Machine-learning estimates, not calculations

Q: What does ML-estimated r2SCAN+rVV10 give for the interface between NiAl (110) and fluorite-type CdF2 (111) (remark: this method failed a lab check: a work of adhesion's change between two substrates)?
A: The interfacial work of separation is 1 J/m2.

Q: What does ML-estimated r2SCAN+rVV10 give for a film of PdGe (101) [Pnma] on IrSi (011) [Pnma]?
A: The interfacial work of separation is 2.5 J/m2.

Task: estimate the ML-estimated r2SCAN+rVV10 result for Zr(0001) on MgAl2O4(001) (spinel structure) (remark: this method failed a lab check: a work of adhesion's change between two substrates).
Answer: interfacial work of separation 1.4 J/m2

Q: What does ML-estimated r2SCAN+rVV10 give for the interface between Ir (001) and tungsten carbide-type MoC (10−11) (remark: this method has passed no lab check, and failed one on pairs that react)?
A: The interfacial work of separation is 5.5 J/m2.